Rough figures, taken from calculations and perturbed at random

SiGe, ordered as zinc blende (the real alloy is random), C on Si's site next to interstitial O by approximate HSE06 (remark: C_Si–O_i(0) can rearrange into a lower defect; C_Si(0) can rearrange into a lower defect) => complex binding energy with E_F at the valence band's top 0.25 eV
zinc-blende InP, phosphorus in place of one indium atom beside a phosphorus atom occupying an indium site by approximate HSE06 => (+2/0) level measured from the valence band maximum 1.26 eV
anatase TiO2, +2 state of interstitial Ca atoms by approximate r2SCAN => hopping barrier for long-range diffusion (in all three dimensions) 0.49 eV
silicon, Si atom at an interstitial site by approximate HSE06 => E(0/-1) − E_VBM 1.27 eV